Surrogate-model predictions

We ran surrogate r²SCAN+rVV10 on a film of P42/mnm zinc fluoride (110) on P42/mnm magnesium fluoride (100) and found that its interfacial work of separation is 0.83 J/m^2.
When Pnma NiSi(001) on I4/mcm Fe2B(001) is calculated with surrogate r²SCAN+rVV10, the interfacial work of separation is 3.91 J/m^2.
We ran surrogate r²SCAN+rVV10 on a film of Fm-3m zirconium dodecaboride (110) on Pnma titanium monosilicide (110) and found that its interfacial work of separation is 3.63 J/m^2.
We ran surrogate r²SCAN+rVV10 on P6/mmm MgB2(0001) on P63/mcm Hf5Al3N(0001) and found that its interfacial work of separation is 5.83 J/m^2.
We ran surrogate r²SCAN+rVV10 on I4/mmm Pa(101) on C2/m PaOBr3(10-1) (remark: this method failed a lab check: work of separation) and found that its interfacial work of separation is 0.91 J/m^2.
We ran surrogate r²SCAN+rVV10 on a film of Fd-3m germanium(100) on F-43m boron phosphide (100) and found that its interfacial work of separation is 2.15 J/m^2.
We ran surrogate r²SCAN+rVV10 on a film of P-6m2 molybdenum phosphide (10-10) on P-4m2 AlInAs2(112) [zincblende (110)] (remark: this method failed a lab check: work of separation) and found that its interfacial work of separation is 1.16 J/m^2.
When a film of Pnma barium cerate (010) on Pm-3m potassium zinc fluoride (100) is calculated with surrogate r²SCAN+rVV10, the interfacial work of separation is 1.13 J/m^2.
We ran surrogate r²SCAN+rVV10 on a film of Pnnm tetraindium triselenide (010) on Pm-3m barium zirconate (110) and found that its interfacial work of separation is 0.64 J/m^2.
We ran surrogate r²SCAN+rVV10 on Cmcm ScGe(111) on Ibam Na3AgO2(001) (remark: this method failed a lab check: work of separation) and found that its interfacial work of separation is 0.72 J/m^2.
When a film of Cmcm niobium monoboride (010) on R-3 Mo3Te4(10-11) is calculated with surrogate r²SCAN+rVV10, the interfacial work of separation is 2.61 J/m^2.
We ran surrogate r²SCAN+rVV10 on a film of I4/mmm Gd2BiO2(001) on Fm-3m sodium hydride (100) (remark: this method failed a lab check: work of separation) and found that its interfacial work of separation is 0.56 J/m^2.